Key facts about La2BrInO3
• ML-estimated highest phonon frequency: 526 cm^-1
Key facts about Ca0.94Ba0.06Ag2
• ML-estimated elastic constant C33: 83 GPa